Machine-learning estimates.

ML-HSE06 predicts that KLu8Na7S16 [No. 166] has a high-frequency dielectric constant of 4.61.
ML-HSE06 predicts that strontium zinc tantalate [No. 164] has a high-frequency dielectric constant of 4.02.
ML-r²SCAN+U and HSE06 gives CoF6NaRh [No. 149] a high-frequency dielectric constant of 2.32.
ML-HSE06 gives BaMgTe4Zr [No. 82] a high-frequency dielectric constant of 6.51.
ML-r2SCAN gives O10P2SeTi [No. 70] a high-frequency dielectric constant of 3.55.
ML-r²SCANh predicts that Er3Se12Tl12Y [No. 14] has a high-frequency dielectric constant of 8.6.
ML-HSE06 gives Be4Al5V3O16 [P21/m] a high-frequency dielectric constant of 3.61.
ML-HSE06 predicts that Al2GeO5 [No. 63] has a high-frequency dielectric constant of 3.10.